compound & space group & system & theory & remark & result \\
\hline
Ir$_2$AsGe & Pmn2$_1$ & - & ML-DFT (PBEsol) & - & bulk modulus B 205 GPa \\
a-Y$_{20.8}$Hf$_{18.5}$O$_{45.5}$N$_{15.2}$ & - & - & ML-r2SCAN with HSE06's shift & a learned potential made the glass; this method failed a lab check & predicted Tauc optical gap 3.73 eV \\
CaPdIrSi$_2$ (116) surface & I-4m2 & - & ML-DFT (PBEsol) & - & work function 4.00 eV \\
SrScAl4 & F-43m & - & ML-r2SCAN meta-GGA & - & G 52 GPa \\
Hf$_3$Zr$_3$VBi$_2$ & P-62m & - & ML-r2SCAN+rVV10 & - & G 50 GPa \\
a-Ho$_2$O$_3$/GaN insulator-semiconductor interface & - & - & ML-r2SCAN with hybrid band edges & a learned potential made the glass; this method failed a lab check; 4f levels left out & electron injection barrier 1.23 eV \\
Be$_3$Zr$_6$C$_8$ & P31m & - & ML-r2SCAN meta-GGA & - & bulk modulus B 215 GPa \\
V$_4$C$_3$ & R3m & - & ML-r2SCAN meta-GGA & - & ρ(300 K) 71 micro-ohm cm \\
ordered Ca$_2$TiSn$_{0.5}$Ge$_{0.5}$O$_6$ & I-4 & - & ML-r2SCAN meta-GGA & - & G 93 GPa \\
Mo$_8$C$_3$Sb$_2$ & C2/m & - & ML-r2SCAN+rVV10 & - & G 91 GPa \\
NbV$_2$Ni & R-3m & - & ML-r2SCAN meta-GGA & - & ħω_p 3.07 eV \\
Mg$_2$Sc$_2$Te$_5$ & C2/c & $\mathrm{Li_{Mg}}$ center, in the growth that favours it most & ML-r2SCAN+rVV10 with HSE06 band edges & further charges may be stable & ΔH$_f$ (E$_F$ = E$_{VBM}$ + E$_g$/2) -0.10 eV \\
a-SiTeS (atomic ratio Si:Te:S = 48:15:37) & - & - & ML-r2SCAN+rVV10 & a learned potential made the glass & energy of formation from the elements -0.27 eV atom⁻¹ \\
Pb$_2$TaF$_9$ & P2$_1$3 & - & ML-r2SCAN+rVV10 & - & predicted electronic band gap 5.29 eV \\
amorphous Sb78Zn15Ga7 oxide & - & - & ML-r2SCAN+rVV10 & a learned potential made the glass & energy of formation from the elements -1.52 eV atom⁻¹ \\
a-In$_{23.7}$Zn$_{13.9}$W$_{3.3}$O$_{59.2}$ & - & - & ML-r2SCAN+rVV10 & a learned potential made the glass & modulus of elasticity in tension 99 GPa \\